Neural-network predictions for known or invented materials

| Crystal | Space group | Case | Method | Remark | Result |
|---|---|---|---|---|---|
| monoclinic sodium bismuth neptunium telluride Na3Bi2NpTe6 | C2/m, No. 12 | - | ML-r²SCAN+rVV10 | without LO-TO splitting | maximum zone-center phonon frequency (no LO-TO splitting) 159 cm^-1 |
| Pnnm CuSe2(101) on Pnma SrSnO3(001), fit 2 | - | - | ML-r²SCAN+rVV10 with HSE06 band edges | this method failed a lab check | n-type SBH 0.77 eV |
| cubic Sc2RuNi intermetallic | Fm-3m, No. 225 | (111) face | ML-DFT (r2SCAN) | - | γ_surf 1.95 J m⁻² |
| Zr0.65Mg0.21Y0.1La0.04O1.72 glass | - | - | ML-DFT (r2SCAN) | a learned potential made the glass | dielectric constant κ (static) 21.5 |
| monoclinic Na3ZnCu4H2IrO9 | P2_1/m, No. 11 | - | ML-r²SCAN and HSE06 | - | static relative permittivity 10.2 |
| triclinic Mn3Zn2F12·12H2O | P-1, No. 2 | - | ML-r²SCAN+U | - | shear modulus 15.9 GPa |
| As6Ge13Sb16Se65 glass | - | - | ML-DFT (r2SCAN) | a learned potential made the glass | dielectric constant κ (static) 13.4 |
| Hf7NiRh4O24 | P21 | neutral O vacancy, O-rich | ML-DFT (r2SCAN) | - | formation enthalpy 1.76 eV |
| tetragonal AgCuZnSiTe4 | I-4, No. 82 | magnesium-for-copper substitution (MgCu), in the growth that favours it most | ML-r²SCAN+rVV10 with HSE06 band edges | further charges may be stable | E_form (EF at midgap) 0.82 eV |
| Ba2SiP2 | C2/m | - | ML-r²SCAN+rVV10 | - | estimated Eg 0.04 eV |
| amorphous W44La43Ca13 oxide | - | - | ML-r²SCAN+rVV10 | a learned potential made the glass | density 6.14 g/cm³ |
| cubic W | Im-3m, No. 229 | dilute Cu impurity | ML-DFT (r2SCAN) | - | E_sol relative to the pure solute element 1.63 eV |